Surrogate-model predictions

Compound  Functional  Remark  Work of separation [J/m²]
film of NiTe2(0001) on YPO4(110)  ML-r²SCAN+rVV10  this method failed a lab check: work of separation  0.3
Ni(001)/corundum-type In2O3(11−20) interface  ML-r²SCAN+rVV10  this method failed a lab check: a work of adhesion's change between two substrates  2.1
film of Ru2B3(10-12) on PtGe(011)  ML-r²SCAN+rVV10  -  2.6
film of Au(100) on YPd3(110)  ML-r²SCAN+rVV10  -  3
film of Ni3N(10-11) on InPO4(112)  ML-r²SCAN+rVV10  this method failed a lab check: work of separation  1.6
film of B6P(01-12) on Sc2O2S(0001)  ML-r²SCAN+rVV10  -  1.8
film of K2PdCl4(001) on Ca4As2O(001)  ML-r²SCAN+rVV10  -  0.7
I-42m Ag2ZnSnS4(001) on R-3m SmSI(0001)  ML-r²SCAN+rVV10  -  0.3
film of Hf3AlN(021) on A15 W(100)  ML-r²SCAN+rVV10  -  5.2
Pnma TiSi(110) on Fm-3m HfO2(110)  ML-r²SCAN+rVV10  this method failed a lab check: work of separation  1.5
film of Bi2Al4O9(010) on Si3Ge(112) [diamond structure (110)]  ML-r²SCAN+rVV10  -  1.4
film of Fe(110) on SrAgP(10-10)  ML-r²SCAN+rVV10  this method failed a lab check: work of separation  1.9
Rh(001)/PtCoO2(11−20) interface  ML-r²SCAN+rVV10  this method has passed no lab check, and failed one on pairs that react  3
Zn(0001)/B-terminated MgB2(10−14) interface  ML-r²SCAN+rVV10  this method has passed no lab check, and failed one on pairs that react  1.4
film of YGe3(010) on LaPt2(111)  ML-r²SCAN+rVV10  -  2.8
film of WSi2(001) on RbNdSe2(10-14)  ML-r²SCAN+rVV10  this method failed a lab check: work of separation  0.9
film of PrMg2(110) on PtIn2(110)  ML-r²SCAN+rVV10  -  2.5
film of InGaAs2(100) [zincblende (110)] on GdScO3(001)  ML-r²SCAN+rVV10  -  1.4
film of CoGa(110) on PdAs2(110)  ML-r²SCAN+rVV10  -  2
P-62m Pd2Si(10-10) on P6222 NbSi2(10-10)  ML-r²SCAN+rVV10  -  3.3
film of LaBi(100) on Pd4Se(001)  ML-r²SCAN+rVV10  -  2.3
film of LaGaO3(001) on rhombohedral BaTiO3(11-20)  ML-r²SCAN+rVV10  -  2.8
film of InTaO4(110) on AlN(10-10)  ML-r²SCAN+rVV10  -  2.1
P213 RuSi(110) on F-43m ZnS(110)  ML-r²SCAN+rVV10  -  1.2